Estimates, from a fitted model

# ML-estimated bandgap [electronvolts]; ML-estimated Debye characteristic temperature [K]; ML-estimated average atomic volume [Å³]; ML-estimated highest phonon frequency [meV]
CuGa0.93In0.07S2 = 2.37, 340, 18.96, 46.1
Tb2NbAl0.9Tl0.1O7 (space group Fd-3m) = 3.83, 500, 11.92, 105
CeCaO3 = 3.85, 450, 14.64, 73.4
WGd3O7 = 2.61, 390, 13.43, 101
Hg2CrO5 = 2.22, 200, 15.29, 117
MnCoFe2O6 = 1.23, 530, 9.99, 82.2
Li2In2SnSe6 = 2.06, 200, 26.5, 42.7
As0.95Bi0.05SI = 1.91, 150, 28.9, 45.1